1. Zn2Mn2O7 (Fdd2): ML-r²SCAN+U energy separation to the next valence band of the same spin 0.011 eV
2. MgCoCr4Se8 (F-43m): ML-r²SCAN energy separation to the next valence band of the same spin 0.002 eV
3. Gd3BiO4Br4 (Amm2): ML-r²SCAN+rVV10 energy separation to the next valence band of the same spin 0.079 eV
4. Hf8H20Cu4N2O18As4 (P-1): ML-r²SCAN+rVV10 energy separation to the next valence band of the same spin 0.159 eV
5. Li2FeF5 (C2/c): ML-r²SCAN+U energy separation to the next valence band of the same spin 0.008 eV
6. TlCdCrBr6 (P-31c): ML-r²SCAN+U+rVV10 energy separation to the next valence band of the same spin 0.085 eV
7. Ba3AcRu2O9 (P63/mmc): ML-r²SCAN energy separation to the next valence band of the same spin 0.009 eV
8. SrUSb2S8 (P4_2/mbc): ML-r²SCAN+rVV10 energy separation to the next valence band of the same spin 0.004 eV